Machine-learning estimates, not calculations

cubic InAs (111)A covered by hexagonal Sr (10-10) was studied in ML-estimated r²SCAN+rVV10 (remark: this method failed a lab check: work of separation), where its interface separation energy equals 1.9 J/m^2.

F-43m BAs(110) on P42/mnm FeF2(001) was studied in ML-estimated r²SCAN+rVV10, where its interface separation energy equals 0.9 J/m^2.

Within ML-estimated r²SCAN+rVV10, Cmcm NiB(110) on Im-3m Mo(111) is found to have an interface separation energy of 4.9 J/m^2.

Within ML-estimated r²SCAN+rVV10, P-6m2 LiPd(10-11) on C2/c MgGeO3(110) (remark: this method failed a lab check: work of separation) is found to have an interface separation energy of 1.3 J/m^2.

Pnma TiSi(210) on Pnma TcP3(100) was studied in ML-estimated r²SCAN+rVV10 (remark: this method failed a lab check: work of separation), where its interface separation energy equals 2.6 J/m^2.

Within ML-estimated r²SCAN+rVV10, Fm-3m K2Te(111) on R3m InSe(0001) is found to have an interface separation energy of 0.2 J/m^2.

Within ML-estimated r²SCAN+rVV10, orthorhombic NiB (010) covered by cubic LiZn (100) is found to have an interface separation energy of 3 J/m^2.

cubic YNiBi (110) covered by tetragonal V5Si3 (100) was studied in ML-estimated r²SCAN+rVV10 (remark: this method failed a lab check: work of separation), where its interface separation energy equals 2.7 J/m^2.

monoclinic Zn2V2O7 (110) covered by tetragonal TaP (101) was studied in ML-estimated r²SCAN+rVV10 (remark: this method failed a lab check: work of separation), where its interface separation energy equals 1.7 J/m^2.

P4/mmm TiAl(110) on Immm Sr2PdO3(001) was studied in ML-estimated r²SCAN+rVV10 (remark: this method failed a lab check: work of separation), where its interface separation energy equals 1.7 J/m^2.

tetragonal Ba2ZrO4 (001) covered by tetragonal BaHI (001) was studied in ML-estimated r²SCAN+rVV10, where its interface separation energy equals 0.2 J/m^2.

cubic Au (111) covered by trigonal Ag2F (10-10) was studied in ML-estimated r²SCAN+rVV10, where its interface separation energy equals 1.4 J/m^2.

Cmcm CaTi2O4(010) on Fm-3m La(100) was studied in ML-estimated r²SCAN+rVV10, where its interface separation energy equals 2.1 J/m^2.

rhombohedral Cs2O (0001) covered by orthorhombic CuSbS2 (001) was studied in ML-estimated r²SCAN+rVV10, where its interface separation energy equals 0.5 J/m^2.

Within ML-estimated r²SCAN+rVV10, cubic PtAl (111) covered by tetragonal NbAs (001) is found to have an interface separation energy of 4.2 J/m^2.

Within ML-estimated r²SCAN+rVV10, Pnma IrGe(011) on I4/mcm Hf2Ge(101) is found to have an interface separation energy of 3.6 J/m^2.

Within ML-estimated r²SCAN+rVV10, cubic VIr3 (110) covered by cubic LaNi2 (100) is found to have an interface separation energy of 4.2 J/m^2.

Within ML-estimated r²SCAN+rVV10, cubic MgO (100) covered by monoclinic Ba2ZnO3 (001) is found to have an interface separation energy of 0.8 J/m^2.

hexagonal Hf (10-11) covered by cubic Co (100) was studied in ML-estimated r²SCAN+rVV10, where its interface separation energy equals 4.8 J/m^2.

an Al3Sc (111) coating on NbN (001) (rock salt type) was studied in ML-estimated r²SCAN+rVV10 (remark: this method has passed no lab check, and failed one on pairs that react), where its work of interfacial separation per unit area equals 1.8 J/m^2.

cubic TiNiSn (110) covered by tetragonal CuAl2 (110) was studied in ML-estimated r²SCAN+rVV10 (remark: this method failed a lab check: work of separation), where its interface separation energy equals 2.8 J/m^2.

tetragonal K2PtCl4 (201) covered by cubic Bi2Ir2O7 (110) was studied in ML-estimated r²SCAN+rVV10 (remark: this method failed a lab check: work of separation), where its interface separation energy equals 0.8 J/m^2.

cubic SnTe (110) covered by orthorhombic MoO3 (100) was studied in ML-estimated r²SCAN+rVV10, where its interface separation energy equals 0.3 J/m^2.

Fm-3m Th(111) on Fm-3m Na2S(110) was studied in ML-estimated r²SCAN+rVV10 (remark: this method failed a lab check: work of separation), where its interface separation energy equals 0.8 J/m^2.

P4/mbm V3B2(201) on P21/c Ca3WO6(010) was studied in ML-estimated r²SCAN+rVV10 (remark: this method failed a lab check: work of separation), where its interface separation energy equals 2.6 J/m^2.

Within ML-estimated r²SCAN+rVV10, cubic ZnS (110) covered by orthorhombic Pd2B (101) (remark: this method failed a lab check: work of separation) is found to have an interface separation energy of 1.1 J/m^2.

Within ML-estimated r²SCAN+rVV10, R-3m PdCoO2(01-15) on P63/mmc Ru2B3(10-12) is found to have an interface separation energy of 4.3 J/m^2.

tetragonal BaTiO3 (100) covered by cubic Al (111) was studied in ML-estimated r²SCAN+rVV10 (remark: this method failed a lab check: work of separation), where its interface separation energy equals 1.4 J/m^2.

cubic V (111) covered by hexagonal LaGa2 (0001) was studied in ML-estimated r²SCAN+rVV10, where its interface separation energy equals 4.5 J/m^2.

P63/mmc V2AlC(0001) on Pm-3m FeNi3(110) was studied in ML-estimated r²SCAN+rVV10, where its interface separation energy equals 5.5 J/m^2.

cubic ZnSe (110) covered by orthorhombic Na2S5 (110) was studied in ML-estimated r²SCAN+rVV10, where its interface separation energy equals 0.3 J/m^2.

cubic Na3OCl (110) covered by tetragonal CrO2 (110) was studied in ML-estimated r²SCAN+rVV10 (remark: this method failed a lab check: work of separation), where its interface separation energy equals 1.1 J/m^2.